crystal  symmetry  theory  12 component of the elastic stiffness tensor in Voigt notation [GPa]
LiPt₅Se₈  Aem2, #39  ML-DFT-r2SCAN  44
Sr₂GaIn₆  P3̄m1, #164  ML-DFT-r2SCAN  31
AcPd4Au  Cmmm  ML-DFT-r2SCAN  101
Sr5Ge4  C2/m  ML-DFT-r2SCAN  21
Fe₄Ni₂GeRh₂  Fmmm, #69  ML-DFT-r2SCAN  167
Sc3Rh4Pt  P4/mmm  ML-DFT-r2SCAN  132
Al₂Ga₂SnSb₃  P4₂/mmc, #131  ML-DFT-r2SCAN  36
NaBeAl₃InP₅  P1̄, #2  ML-DFT-r2SCAN  37
NiGe₃  Im3̄, #204  ML-DFT-r2SCAN  61
Ca₃Y₃Ga₈  Immm, #71  ML-DFT-r2SCAN  40
Nd₂RhAgPd₄  Amm2, #38  ML-DFT-r2SCAN  101
Bi₂MnSnS₆  P2₁/c, #14  ML-r²SCAN+rVV10  34